Surrogate-model predictions

| formula | functional | work of separation W_sep [J/m2] |
|---|---|---|
| ZrRu (100)/W5Si3 (100) interface | estimated r²SCAN+rVV10 | 3.69 |